Surrogate-model predictions

estimated r2SCAN gives Ba_C with a neighbouring V_C, q = -4 in 3C-SiC a migration barrier of 4.64 eV.